According to ML-RPBE, the Au₃Be₂(001) surface (#139) has an adsorption energy of H by RPBE of 0.28 eV.

At the ML-RPBE level, the Au₄HoSr₄(114) surface (#139) shows an adsorption energy of O by RPBE of -2.19 eV.

At the ML model of the study of adsorption in HSE06+D4 (starting from r2SCAN's structures) level, the (01-18) surface of Zr4CAs3 (R-3m) shows an adsorption energy of O by HSE06+D4 of -1.13 eV.

According to an ML model of the study of adsorption in HSE06 (starting from r2SCAN+rVV10's structures), the (112) surface of Ca5Au2Bi (I4/mcm) has an adsorption energy of H by HSE06 of -0.70 eV.

At the ML model of the study of adsorption in HSE06 (starting from r2SCAN's structures) level, the (11-20) surface of Ta5Al3Si (P63/mcm) shows an adsorption energy of H by HSE06 of -1.06 eV.

According to an ML model of the study of adsorption in HSE06+D4 (starting from r2SCAN+rVV10's structures), the (10-10) surface of Y2AlP (P63/mmc) has an adsorption energy of Cl by HSE06+D4 of -2.73 eV.

According to an ML model of the study of adsorption in HSE06+D4 (starting from r2SCAN's structures), the (100) surface of K5LaBi4Te10 (P-1) has an adsorption energy of O by HSE06+D4 of 1.47 eV.

At the ML-RPBE level, the AgSc(110) surface (#221) shows an adsorption energy of H by RPBE of -0.65 eV.